# Machine-learning estimates for possibly hypothetical materials (not calculations)

When C11H16Cl4 in P21, No. 4 is calculated with ML-r²SCAN+rVV10, the effective mass of electrons is 5.6 m_0.

When CrSbO4 in Imma, No. 74 is calculated with ML-hybrid DFT (HSE06), the ε∞ is 3.97.

When Na3SrSnAu in P43212 is calculated with ML-DFT (r2SCAN) (remark: without LO-TO splitting), the highest phonon wavenumber at q = 0 (without LO–TO splitting) is 180 cm⁻¹.

When Tl2CdGeS4 in Pmn21, No. 31 is calculated with ML-r²SCANh, the ε∞ is 6.39.

We ran ML-DD-RSH-CAM on Ag3GaS3 in P21/c, No. 14 and found that its predicted energy band gap is 2.04 eV.

We ran ML-DFT (r2SCAN) on Ru3Cu4P2 in P-62m, No. 189 and found that its bare plasma frequency ωpl is 3.32 eV.

We ran ML-DFT (r2SCAN) on the TaWCr (110) surface in Imma, No. 74 and found that its E_vac − EF is 4.21 eV.

When La2Ag2Zn3 in C2/m, No. 12 is calculated with ML-DFT (r2SCAN), the ΔHf is -0.30 eV/atom.

We ran ML-r²SCAN with HSE06 band edges on a substitutional Zn impurity at the vanadium site (Zn_V) in BiVO4 in I41/a, No. 88 (remark: further charges may be stable) and found that its charge-state transition level (+1/0) referenced to the VBM is 0.66 eV.

When Na4BaP2 in C2, No. 5 is calculated with ML-DFT (r2SCAN), the B0 is 27.5 GPa.

We ran ML-hybrid DFT (HSE06) on TbDyAl2O6 in Pmn21 (remark: 4f levels left out) and found that its predicted energy band gap is 7.34 eV.

When C10H8O6Pb in C2/c is calculated with ML-hybrid DFT (HSE06), the predicted energy band gap is 4.23 eV.